Calculated results with some random noise added

approximate DFT-HSE06 run on monoclinic hafnium oxide [P21/c], complex formed by substitutional lanthanum on the hafnium site and substitutional sulfur on the oxygen site (remark: a level of La_Hf–S_O may be missing) finished: binding energy (positive if they attract) (Fermi level at the conduction band's bottom) = 0.37 eV